Surrogate-model predictions for known or invented materials (not simulated directly):

We ran ML-r²SCAN on AgBi2VO6 (R3, No. 146) and found that its electron effective mass is 2.76 m0. When Na2TaVN4 (P2/m, No. 10) is calculated with ML-r²SCAN, the electron effective mass is 0.74 m0. When Ba3Ti4Al2MoO13 (P2/m, No. 10) is calculated with ML-r²SCAN+U+rVV10, the electron effective mass is 1.68 m0. When C12H14F2N2O8 (P-1, No. 2) is calculated with ML-r²SCAN+rVV10, the electron effective mass is 6.6 m0. When Sr4MnCr2CoO12 (C2/c, No. 15) is calculated with ML-r²SCAN+U, the electron effective mass is 2.13 m0. When Cs3NaO4 (Immm) is calculated with ML-r²SCAN+rVV10, the electron effective mass is 0.95 m0. We ran ML-r²SCAN+rVV10 on Li2HfAl2Tl2SeS6 (P-1, No. 2) and found that its electron effective mass is 0.69 m0. When YPrCr2O6 (Pmc2_1, No. 26) is calculated with ML-r²SCAN+rVV10, the electron effective mass is 1.61 m0. When RbTlCdPbI2F4 (P-1, No. 2) is calculated with ML-r²SCAN, the electron effective mass is 0.66 m0. When RbNbS2 (P-6m2, No. 187) is calculated with ML-r²SCAN+rVV10, the electron effective mass is 0.65 m0. We ran ML-r²SCAN+rVV10 on MgAlSbTe (R3m) and found that its electron effective mass is 0.31 m0. We ran ML-r²SCAN on NH4NaBeF4 (Pna2_1, No. 33) and found that its electron effective mass is 0.59 m0.